Within ML-r2SCAN, the (510) facet of orthorhombic Be4AlAsSe4 (Cmc21, #36) is found to have a surface energy per unit area of 0.54 J/m2. Within ML-r2SCAN+rVV10, a TiN(100)/Co2MnSn(100) junction, lattice match 2 (remark: this method failed a lab check) is found to have a W_sep of 4.36 J/m2. monolayer arsenene/Ir(100) was studied in ML-r2SCAN+rVV10, where its work of adhesion W_adh for rigid separation equals 2.55 J/m2. Within ML-HSE06, tetragonal YCdCu2O8 (I-4m2, #119) is found to have a predicted bandgap of 0.11 eV.